AlTi6Sr2As (R-3m, no. 166) / ML-DFT (r2SCAN) / plasma energy: 1.35 eV